Machine-learning estimates, not calculations

{"compound": "monoclinic HfO2", "system": "nearest-neighbor pair of a H_i interstitial and B replacing a Hf atom", "method": "ML-estimated HSE06", "association energy for B_Hf(+1) + H_i(+1) → B_Hf–H_i(+2) [eV]": 0.85}
{"compound": "HfZrO4", "space_group": "Pc", "system": "complex of rhenium on the zirconium site and an extra, interstitial sodium atom, an ordered alloy", "method": "estimated HSE06", "pair binding energy at total charge -2 [eV]": 1.03}
{"compound": "4H-SiC", "system": "Se_C-V_Si complex", "method": "ML-estimated HSE06", "E_B (neutral) [eV]": 6.27}
{"compound": "diamond cubic Si", "space_group": "Fd-3m", "system": "1NN complex of one Ag atom in place of a host Si atom with a single Pd atom replacing Si", "method": "ML-estimated HSE06", "complex binding energy for total charge -1 [eV]": 1.75}
{"compound": "β-Ga2O3", "system": "Al_Ga-Ni_i complex", "method": "ML-estimated HSE06", "binding energy (positive if they attract) (Al_Ga(0) + Ni_i(0) → Al_Ga–Ni_i(0)) [eV]": 0.05}
{"compound": "wurtzite GaN", "space_group": "P63mc", "system": "Y on Ga's site next to interstitial vanadium (V, which isn't a vacancy)", "method": "ML-estimated DFT-HSE06", "binding energy of the complex for (Y_{Ga}-vanadiumᵢ)³⁺ formed from Y_{Ga}⁰ + vanadiumᵢ³⁺ (positive means attraction) [eV]": 0.26}
{"compound": "monoclinic ZrO2", "system": "nearest-neighbor pair of a Be interstitial and a Mn_Zr substitution", "method": "ML-HSE06", "neutral complex dissociation energy [eV]": 5.38}